Q: What does ML-r²SCAN+U give for Cr2GeTeO8 (space group Cmmm)?
A: The estimated VBM–CBM gap is 1.68 eV.

Q: What does ML-r2SCAN meta-GGA give for Bi2FeZr6 (space group P-62m)?
A: The estimated VBM–CBM gap is 0.00 eV.